Neural-network predictions

crystal & symmetry & case & theory & remark & result \\
\hline
monoclinic Zr₂Sc₆RuSe₄ & No. 10 & - & ML-r2SCAN & - & predicted Eg 0.00 eV \\
orthorhombic RbPt(SO₄)₂ & No. 71 & - & ML-r2SCAN & without LO-TO splitting & ω_max(Γ) 1303 cm-1 \\
monoclinic Ba₄Sr₉B₂S₆O₁₀ & No. 15 & absolute temperature 300 K & ML-r2SCAN & - & κL (isotopically pure) 1.49 W/(m·K) \\
interface of CdS₀.₁₂₅Se₀.₈₇₅ with InAs, pseudomorphic on GaSb(110) & - & - & ML-HSE06+SOC & this method failed a lab check & electron barrier from CdS₀.₁₂₅Se₀.₈₇₅ into InAs -0.31 eV \\